Estimates, from a fitted model

# ML-estimated lattice constant a [angstroms]; ML-estimated incompressibility [GPa]; ML-estimated thermal conductivity λ [W/(m K)]
Ba2 O6 Se1 Zn1 (Fm-3m, #225) = 8.34 128 2.73
Pd₂.₆₈₂Ni₀.₁₅Au₀.₂₁₆Sn₀.₉₅₂ (Pm-3m, #221) = 4.141 159 22.6
LaPt₀.₄₁Si₁.₅₉ (I4₁md, #109) = 5.171 103 10.1
BaCo₀.₈Ni₀.₂S₂ (P4/nmm, #129) = 5.938 49.5 1.00
K3Yb2Br9 (P63/m) = 9.08 15.7 0.80
TmCrS4 (I41/amd) = 7.72 73 2.78
Ag2 Ga2 Y1 (I4/mmm, #139) = 4.278 88 35.8
CaBaSbF (P4/nmm) = 4.711 39.1 1.65
Lu5 Ni3 (P6₃/mcm, #193) = 7.91 72 8.6
Ba4 Br6 S1 (P6₃mc, #186) = 10.22 26.7 0.73
Eu2CaIrO6 (R-3m) = 6.52 152 3.96
YLuGe (I4/mmm) = 4.293 74 6.3
Fe1 Si1 Ta4 (I422, #97) = 6.52 233 7.8
Al1 Sn3 Y5 (P6₃/mcm, #193) = 9.23 68 2.97
Rb₀.₈₅Li₀.₁₅ScF₄ (I4₁/a, #88) = 7.27 42.1 1.96
Ba₁.₂Sr₁.₈MgSb₂O₉ (P6₃/mmc, #194) = 5.646 110 1.82